| Crystal | Symmetry | Functional | Density [g cm⁻³] |
|---|---|---|---|
| CaBa3Sb2O9 | P63/m | ML-r²SCAN | 5.87 |